monolayer ZrSe3 on Tl(10-10); ML-r²SCAN+rVV10; unrelaxed work of separation W_sep 0.79 J/m²
monolayer PdSe2 on Al(100); ML-r²SCAN+rVV10; unrelaxed work of separation W_sep 3.68 J/m²
ML GeS/Ni(100); ML-r²SCAN+rVV10; unrelaxed work of separation W_sep 3.51 J/m²
ML SnSe/Nb(110); ML-r²SCAN+rVV10; unrelaxed work of separation W_sep 4.10 J/m²
ML WSSe (S side down)/Tl(0001); ML-r²SCAN+rVV10; unrelaxed work of separation W_sep 0.45 J/m²
monolayer MoSi2N4 on Fe(110); ML-r²SCAN+rVV10; unrelaxed work of separation W_sep 0.44 J/m²
monolayer α-In2Se3 (tetrahedral In down) on Mo(110); ML-r²SCAN+rVV10; unrelaxed work of separation W_sep 5.17 J/m²
monolayer PbI2 on CuSe2; ML-r²SCAN+rVV10; unrelaxed work of separation W_sep 0.24 J/m²